Estimated by a model fitted to DFT

formula & symmetry & case & theory & remark & result \\
\hline
HfSiO4 (hafnium(IV) silicate) & I41/amd & Re–Na complex (Re(Hf)–Na(Si)) & ML-estimated HSE06 & - & binding energy of the complex (positive = bound) for (Na(Si)–Re(Hf))^6- from Na(Si)^3- + Re(Hf)^3- -1.88 eV \\
zinc-blende AlAs & F-43m & Ag on Al's site next to interstitial N & ML-estimated HSE06 & shallow levels aren't counted & (2−/3−) level relative to the valence band maximum 2 eV \\
GaAs (gallium monoarsenide) & - & vanadium interstitial adjacent to a Ge-on-Ga substitution & ML-predicted HSE06 & shallow levels aren't counted & (2+/+) level relative to the valence band maximum 0.81 eV \\
Ge (germanium) & - & Cl interstitial adjacent to substitutional vanadium & ML-predicted HSE06 & - & binding energy of the complex (positive = bound) for neutral defects 1.87 eV \\
4H-carborundum & P63mc & F–Ag complex (F(C)–Ag(Si)) & estimated HSE06 & - & binding energy of the complex (positive = bound) for (Ag(Si)–F(C))^2+ from Ag(Si)^- + F(C)^3+ 3.34 eV \\
AlN (aluminium nitride) & - & Y(i) diffusion, q = +3 & estimated HSE06 & - & migration barrier 1.65 eV \\
WSe2 & P63/mmc & Zr migration by the interstitial mechanism, bulk 2H, charge +1 & ML-r2SCAN & - & migration barrier 1.79 eV \\
GeO2 & P42/mnm & Cd migration by the interstitial mechanism, rutile, charge +2 & surrogate r2SCAN & - & migration barrier 0.27 eV \\